Surrogate-model predictions

Crystal & Functional & Remark & Work of separation W_sep [J m-2] \\
\hline
P4/nmm LaCuOSe(101) grown on Pmn21 Cu2HgSiS4(110) & surrogate r²SCAN+rVV10 & - & 0.75 \\
Sr(111) bonded to Si3N4(10−10) (α-silicon nitride structure) & surrogate r²SCAN+rVV10 & this method failed its lab check & 2.28 \\
P63/mmc WB2(0001) grown on Fm-3m HfO2(111) & surrogate r²SCAN+rVV10 & this method failed a lab check: work of separation & 1.93 \\
Fm-3m ThO2(110) on I41/amd BaCu2O2(001) & surrogate r²SCAN+rVV10 & - & 1.28 \\
P4mm PbTiO3(100) grown on P21/c As2S3(010) & surrogate r²SCAN+rVV10 & - & 0.55 \\
Fm-3m ScB12(111) grown on Fm-3m NaI(110) & surrogate r²SCAN+rVV10 & this method failed a lab check: work of separation & 0.43 \\
Pm-3m SrHg(100) on F-43m GaP(110) & surrogate r²SCAN+rVV10 & this method failed a lab check: work of separation & 1.43 \\
P63/mmc Ti2InN(0001) on Pm-3m TiIr3(110) & surrogate r²SCAN+rVV10 & - & 6.15 \\